Surrogate-model predictions

formula; space group; case; theory; result
bulk 2H-WSe2; -; Nb on W's site next to Ta on W's site; ML-predicted HSE06; binding energy with pair and constituents neutral -0.2 eV
CuAu-I ordered InGaAs2; P-4m2; nearest-neighbor pair of a K atom at an interstitial site and Sc at an In site, an ordered alloy; ML-HSE06; reaction energy gain for Sc_In(0) + K_i(+1) → Sc_In–K_i(+1) 0.06 eV